Estimates for ideal, clean interfaces

Within surrogate r2SCAN+rVV10, Pnma Sb2S3(101) on Fm-3m K2Pt(110) is found to have a work of separation of 1 J/m².

Fd-3m YRh2(100) on F-43m ZnTe(100) was studied in surrogate r2SCAN+rVV10 (remark: this method failed a lab check: work of separation), where its work of separation equals 1.8 J/m².

I-42d CuInTe2(110) on F-43m LiAlGe(110) was studied in surrogate r2SCAN+rVV10, where its work of separation equals 1.4 J/m².

Within surrogate r2SCAN+rVV10, a tetragonal IrO2(110)/cubic CdTe(100) stack (remark: this method failed a lab check: work of separation) is found to have a work of separation of 1.3 J/m².